# Surrogate-model predictions (not simulated directly)

BaCaO2 (barium calcium oxide) (Pnma) / ML-r2SCAN / strongest infrared line's intensity 608 km/mol
Na<sub>2</sub>N<sub>2</sub>O<sub>4</sub> (P2<sub>1</sub>/c, No. 14) / ML-r2SCAN / strongest infrared line's intensity 585 km/mol
Cs2LiGaCl6 (R-3m) / ML-r²SCAN+rVV10 and r²SCAN / strongest infrared line's intensity 555 km/mol
beryllium tungsten oxide Be<sub>4</sub>WO<sub>7</sub> (F-43m, No. 216) / ML-r2SCAN / strongest infrared line's intensity 5680 km/mol
indium cobalt hydride InCoH<sub>6</sub> (P-1, No. 2) / ML-r²SCAN+U and HSE06 / strongest infrared line's intensity 1592 km/mol
lanthanum bismuth vanadium oxide LaBi<sub>3</sub>V<sub>4</sub>O<sub>16</sub> (C222, No. 21) / ML-r2SCAN / strongest infrared line's intensity 7187 km/mol
Sb<sub>12</sub>MoO<sub>33</sub> (C2, No. 5) / ML-r2SCAN / strongest infrared line's intensity 4570 km/mol
copper magnesium indium sulfide Cu<sub>2</sub>MgIn<sub>4</sub>S<sub>8</sub> (R-3m, No. 166) / ML-r²SCAN and HSE06 / strongest infrared line's intensity 2109 km/mol
CsBe(CN)<sub>3</sub> (Fm-3m, No. 225) / ML-r²SCAN+U and HSE06 / strongest infrared line's intensity 650 km/mol
Hf<sub>2</sub>P<sub>2</sub>O<sub>7</sub> (P1, No. 1) / ML-r²SCAN+U and HSE06 / strongest infrared line's intensity 1932 km/mol
Rb<sub>6</sub>OBr<sub>4</sub> (R-3c, No. 167) / ML-r²SCAN+rVV10 and r²SCAN / strongest infrared line's intensity 487 km/mol
NaBSe<sub>2</sub> (P-1, No. 2) / ML-r2SCAN / strongest infrared line's intensity 576 km/mol
BiZnSe<sub>2</sub>Cl (Pnma, No. 62) / ML-r²SCAN+rVV10 and PBEsol+U / strongest infrared line's intensity 410 km/mol
Bi3ZrNbO9 (P21) / ML-r2SCAN / strongest infrared line's intensity 2096 km/mol
VGa<sub>3</sub>B<sub>2</sub>S<sub>5</sub>N (Pm, No. 6) / ML-r2SCAN / strongest infrared line's intensity 1195 km/mol
ZrCuCl6 (R-3m) / ML-r²SCAN+U and HSE06 / strongest infrared line's intensity 868 km/mol
CaAlSi5O2N7 (P1) / ML-r2SCAN / strongest infrared line's intensity 2196 km/mol
Rb2SiSb2 (P-31m) / ML-r²SCAN+rVV10 and r²SCAN / strongest infrared line's intensity 386 km/mol
SrMgP<sub>2</sub>O<sub>7</sub> (P2<sub>1</sub>/c, No. 14) / ML-r2SCAN / strongest infrared line's intensity 906 km/mol
C2H6AlCl3Se (Pbcm, #57) / ML-r²SCAN+rVV10 and r²SCAN / strongest infrared line's intensity 240 km/mol
silver magnesium tin sulfide Ag<sub>2</sub>MgSnS<sub>4</sub> (I-4, No. 82) / ML-r²SCAN and HSE06 / strongest infrared line's intensity 658 km/mol
Ag2PtSnS4 (Pmn21) / ML-r²SCAN and PBEsol+U / strongest infrared line's intensity 300 km/mol
lithium magnesium germanide Li<sub>2</sub>MgGe (P-43m, No. 215) / ML-r2SCAN / strongest infrared line's intensity 1310 km/mol
RbKLiAlF<sub>6</sub> (R-3m, No. 166) / ML-r2SCAN / strongest infrared line's intensity 721 km/mol
rubidium scandium fluoride RbScF<sub>4</sub> (P4/mbm, No. 127) / ML-r2SCAN / strongest infrared line's intensity 773 km/mol
potassium tin sulfide K<sub>2</sub>Sn<sub>2</sub>S<sub>3</sub> (C2/c, No. 15) / ML-r²SCAN+rVV10 and r²SCAN / strongest infrared line's intensity 566 km/mol
magnesium cadmium oxide MgCd<sub>4</sub>O<sub>5</sub> (I-4, No. 82) / ML-r²SCAN+rVV10 and r²SCAN / strongest infrared line's intensity 1775 km/mol
Te<sub>3</sub>SO<sub>8</sub> (P-1, No. 2) / ML-r²SCAN+rVV10 and r²SCAN / strongest infrared line's intensity 1753 km/mol
SrAuF4 (I-43m) / ML-r²SCAN and HSE06 / strongest infrared line's intensity 503 km/mol
cobalt gallium telluride CoGa<sub>2</sub>Te<sub>4</sub> (Cm, No. 8) / ML-r²SCAN+U and HSE06 / strongest infrared line's intensity 218 km/mol
K<sub>2</sub>VF<sub>5</sub>·H<sub>2</sub>O (C2/c, No. 15) / ML-r²SCAN+U and HSE06 / strongest infrared line's intensity 1627 km/mol
Cd3TeS2 (Fdd2) / ML-r²SCAN+rVV10 and r²SCAN / strongest infrared line's intensity 338 km/mol